Surrogate-model predictions

Calculations on the nearest-neighbour pair of Ni at an interstitial site and In occupying one La site in rhombohedral LaAlO3 with ML-HSE06 yield a fixed-charge binding energy for In_La(0) + Ni_i(+4) → In_La–Ni_i(+4) of 0.88 eV.
Calculations on the +2 state of Ag(i) in HfO2 (Pca21) (polar orthorhombic) with estimated r2SCAN yield a long-range migration barrier of 1.71 eV.
With ML-predicted DFT-HSE06, we obtain for interstitial vanadium diffusion in cubic ZnS (F-43m, no. 216) (zinc-blende, 3+ charge state) a migration barrier of 1.34 eV.
With ML-r2SCAN, we obtain for diffusing Mo interstitials carrying total charge 0 in hafnon, HfSiO4 a rate-limiting migration barrier of 0.96 eV.
With estimated HSE06, we obtain for Hf on Ga's site next to Zn on Ga's site in zinc-blende GaAs a binding energy of the complex formed via Hf_Ga(+1) + Zn_Ga(-1) → Hf_Ga–Zn_Ga(0) of 0.32 eV.
Calculations on interstitial Cl adjacent to the Ge_Zr substitutional defect in monoclinic ZrO2 (P21/c) with ML-predicted HSE06 (remark: shallow levels aren't counted) yield a transition level above valence band (+1/0) of 2.36 eV.
Calculations on Ga occupying one Ge site in the first coordination shell of an interstitial Mn atom in diamond-cubic Ge (Fd-3m) with surrogate HSE06 (remark: shallow levels aren't counted) yield a thermodynamic charge transition level (+1/0) from the valence band of 0.55 eV.
Calculations on the Fe_i defect paired with a single Cr interstitial at nearest-neighbour distance in diamond cubic Si with ML-predicted HSE06 yield a neutral binding energy of 0.56 eV.
With ML-estimated HSE06, we obtain for Be on Si's site next to interstitial Ni in 4H-SiC (remark: shallow levels aren't counted) a position of the -1/-2 level above the VBM of 2.23 eV.
With ML-estimated HSE06, we obtain for Ga on the N sublattice directly beside Hf substituting for Al in wurtzite AlN a binding energy (attraction positive) for Ga_N(+2) + Hf_Al(+1) → Ga_N–Hf_Al(+3) of -0.51 eV.
With estimated HSE06, we obtain for Cu on Ga's site next to Mn on Ga's site in wurtzite GaN a defect-pair binding energy for Cu_Ga(-2) + Mn_Ga(-1) → Cu_Ga–Mn_Ga(-3) of -0.88 eV.
Calculations on the Ni_In-Y_In complex in cubic InP (F-43m) with ML-estimated HSE06 yield a binding energy (positive if they attract) (Fermi level at the valence band's top) of 0.08 eV.
With estimated HSE06, we obtain for a complex of Al replacing a Ga atom and a Cl atom at an interstitial site in zinc-blende GaSb (remark: shallow levels aren't counted) an energy of the +1/-1 transition below the conduction band bottom of 0.38 eV.
With surrogate HSE06, we obtain for migration of interstitial calcium in AlAs (F-43m) (zinc-blende, charge +2) a migration energy of 1.5 eV.
Calculations on the C_N-C_Si pair in β-Si3N4 with estimated HSE06 yield a fixed-charge binding energy (q = +2) of 2.22 eV.
With surrogate HSE06, we obtain for interstitial Sb diffusion in C (Fd-3m) (diamond-cubic, charge +3) a migration energy of 5.53 eV.
With estimated HSE06, we obtain for the As_Y-Cu_i pair in cubic Y2O3 (Ia-3) an energy released by the reaction As_Y(-2) + Cu_i(-1) → As_Y–Cu_i(-3) of 1.64 eV.
Calculations on a nearest-neighbor pair of an extra, interstitial Ni atom and Ta replacing an Al atom in α-Al2O3 with ML-estimated HSE06 (remark: shallow levels aren't counted) yield a charge transition level (+2/+1) below the conduction band minimum of 3.59 eV.
Calculations on a complex of one Zn atom in place of a host Si atom and the Ga-on-Si substitution at nearest-neighbour separation in α-quartz SiO2 with surrogate HSE06 (remark: shallow levels aren't counted) yield a transition level above valence band (+1/0) of 0.39 eV.
Calculations on Be at a site normally held by W adjacent to the Ti_W substitutional defect in 2H-WS2 (P63/mmc) with surrogate HSE06 (remark: shallow levels aren't counted) yield a transition level above valence band (-1/-2) of 0.75 eV.
Calculations on a Ta atom occupying a B site beside As on the B site in cubic BAs with surrogate HSE06 yield a binding energy for As_B(0) + Ta_B(0) → As_B–Ta_B(0) of 0.46 eV.
With ML-estimated HSE06, we obtain for a F_i interstitial beside silicon substituting for hafnium in HfZrO4 (Pc) (an ordered alloy) (remark: shallow levels aren't counted) a transition level below conduction band (0/-1) of 4.28 eV.
Calculations on a single Mn interstitial adjacent to a single Sn atom replacing Ti in anatase TiO2 (I41/amd) with ML-predicted HSE06 yield a binding energy (positive if they attract) (Fermi level at the conduction band's bottom) of 0.02 eV.
Calculations on S_i [-2] in orthorhombic YF3 with ML-predicted r2SCAN yield a migration barrier of 1 eV.
Calculations on Al at a B site next to Re at a B site in BN (F-43m) with ML-estimated HSE06 (remark: shallow levels aren't counted) yield a ε(+2/+1) above the valence band maximum of 2.5 eV.
With ML-estimated HSE06, we obtain for the V_Si-N_i complex in zinc-blende SiGe (an ordered alloy) (remark: shallow levels aren't counted) a 0/-1 charge-state transition energy above the VBM of 0.46 eV.
With estimated HSE06, we obtain for a complex of F on the O site and an extra, interstitial Co atom in bixbyite In2O3 (Ia-3) a pair binding energy (F_O(+1) + Co_i(+2) → F_O–Co_i(+3)) of -0.76 eV.
Calculations on a single Mn interstitial adjacent to the N_Se substitutional defect in 2H-WSe2 (P63/mmc) with ML-estimated HSE06 yield a binding energy at E_F = mid-gap of 1.34 eV.
With ML-predicted HSE06, we obtain for Cd on Ge's site next to interstitial O in rutile GeO2 a binding energy for all-neutral constituents of 1.34 eV.
With ML-estimated HSE06, we obtain for F on O's site next to interstitial Ni in A-type La2O3 (remark: shallow levels aren't counted) an energy of the -2/-3 transition above the valence band top of 5.1 eV.
Calculations on a single Mo atom replacing Zn paired with an extra Li atom between lattice sites at nearest-neighbour distance in wurtzite ZnO with ML-predicted HSE06 yield a binding energy of the pair in charge state +4 of -1.44 eV.
Calculations on Mn on Ga's site next to interstitial Mn in zinc-blende GaP (F-43m) with estimated HSE06 (remark: shallow levels aren't counted) yield a position of the +1/0 level above the VBM of 0.75 eV.